Machine-learning estimates for possibly hypothetical materials:

ML-r2SCAN+rVV10 with HSE06 band edges run on Pm-3n Nb3Te(100) on C2/m Al2O3(100) (remark: this method failed a lab check) finished: electron barrier height = 1.7 eV
ML-r2SCAN+rVV10 with HSE06 band edges run on film of orthorhombic PtGe(011) on hexagonal GaN(10-10) (remark: this method failed a lab check) finished: electron barrier height = 1.2 eV
ML-r2SCAN+rVV10 with HSE06 band edges run on film of 3C-Ag(100) on orthorhombic KAuO2(010) (remark: this method failed a lab check) finished: electron barrier height = 1.8 eV
ML-r2SCAN+rVV10 with HSE06 band edges run on film of face-centered cubic Pd(100) on NaCl-type TbN(100) (remark: this method failed a lab check; 4f levels left out) finished: electron barrier height = 0.1 eV
ML-r2SCAN+rVV10 with HSE06 band edges run on film of hexagonal WC(10-10) on RbO(111) [Cmce], lattice match 3 (remark: this method failed a lab check) finished: electron barrier height = 2.9 eV
ML-r2SCAN+rVV10 with HSE06 band edges run on P-3m1 ZrTe2(0001) on Fm-3m Cs2SnCl6(110) (remark: this method failed a lab check) finished: electron barrier height = 0.8 eV
ML-r2SCAN+rVV10 with HSE06 band edges run on Fm-3m LaSe(100) on Cmc21 Bi2SiO5(110) (remark: this method failed a lab check) finished: electron barrier height = 0.2 eV
ML-r2SCAN+rVV10 with HSE06 band edges run on film of B2 HoHg(100) on tetragonal Ba4As2O(001) (remark: this method failed a lab check; 4f levels left out) finished: electron barrier height = -0.2 eV
ML-r2SCAN+rVV10 with HSE06 band edges run on Fm-3m Pt(110) on Fddd RuAl2(001) (remark: this method failed a lab check) finished: electron barrier height = 0.9 eV
ML-r2SCAN+rVV10 with HSE06 band edges run on film of cubic VH2(111) on monoclinic SrGeO3(10-1) (remark: this method failed a lab check) finished: electron barrier height = 0.9 eV
ML-r2SCAN+rVV10 with HSE06 band edges run on P42/mnm TaO2(101) on R-3c Al2O3(0001), fit 4 (remark: this method failed a lab check) finished: electron barrier height = 3.7 eV
ML-r2SCAN+rVV10 with HSE06 band edges run on Fm-3m Au(110) on P42/mnm MgF2(100) (remark: this method failed a lab check) finished: electron barrier height = 3.0 eV
ML-r2SCAN+rVV10 with HSE06 band edges run on film of tetragonal TaP(103) on triclinic HfZrO4(101) [baddeleyite (-101)] (remark: this method failed a lab check) finished: electron barrier height = 1.8 eV
ML-r2SCAN+rVV10 with HSE06 band edges run on R-3m Ti5Al2C3(0001) on Pnma GdAlO3(100) (remark: this method failed a lab check; 4f levels left out) finished: electron barrier height = 2.2 eV
ML-r2SCAN+rVV10 with HSE06 band edges run on film of hexagonal TaB2(10-12) on hexagonal BaAgSb(10-10) (remark: this method failed a lab check) finished: electron barrier height = 0.5 eV
ML-r2SCAN+rVV10 with HSE06 band edges run on film of tetragonal TiGa3(001) on trigonal BaMg2As2(0001) (remark: this method failed a lab check) finished: electron barrier height = 0.4 eV
ML-r2SCAN+rVV10 with HSE06 band edges run on film of cubic LaB6(111) on apatite Ca5P3O12F(0001) (remark: this method failed a lab check) finished: electron barrier height = 3.1 eV
ML-r2SCAN+rVV10 with HSE06 band edges run on film of hexagonal Hf(0001) on SiC(110) [F-43m] (remark: this method failed a lab check) finished: electron barrier height = 0.4 eV
ML-r2SCAN+rVV10 with HSE06 band edges run on film of MAX-phase Ti2GaN(0001) on hexagonal GaN(10-10) (remark: this method failed a lab check) finished: electron barrier height = 0.8 eV
ML-r2SCAN+rVV10 with HSE06 band edges run on film of TaN(10-11) [P-6m2] on zircon-type ThSiO4(100) (remark: this method failed a lab check) finished: electron barrier height = 2.0 eV
ML-r2SCAN+rVV10 with HSE06 band edges run on film of orthorhombic AuSn4(010) on rhombohedral LiTaO3(11-20) (remark: this method failed a lab check) finished: electron barrier height = 0.8 eV
ML-r2SCAN+rVV10 with HSE06 band edges run on film of full-Heusler Co2FeAl(100) on pyroxene-type BiGaO3(010) (remark: this method failed a lab check) finished: electron barrier height = 0.6 eV
ML-r2SCAN+rVV10 with HSE06 band edges run on film of rock-salt NbN(100) on tetragonal PrOCl(001) (remark: this method failed a lab check; 4f levels left out) finished: electron barrier height = 0.9 eV
ML-r2SCAN+rVV10 with HSE06 band edges run on film of hexagonal Ti(0001) on tetragonal PdS(110) (remark: this method failed a lab check) finished: electron barrier height = -0.1 eV